Estimates, from a fitted model

# ML-estimated band gap [eV]
Tb2Te3 = 0.76
Ti₂Ba₀.₆Sr₀.₄O₄ = 0.78
Hg₀.₉₇Ni₀.₀₃S = 1.7
BaCdSnSe₄ = 2.2
MgCd₂Hg₂Te₅ (I4̄m2, #119) = 0.9
W4O11 = 2.5
FeSi₄As₄ = 0.9
TbScS₃ = 2.0
NdVS₃ (C2/m, #12) = 0.75
Al₀.₂₅InGa₀.₇₅S₃ = 2.9
NaTbS₁.₆Se₀.₄ = 3.4
FeAs₀.₉₆Sb₀.₀₄S = 0.16
Ga₁.₅Al₀.₅SiPbSe₆ = 2.2
ErCuSeO = 2.5
CaSn(LaO3)2 = 4.4
HgAs₂ = 0.53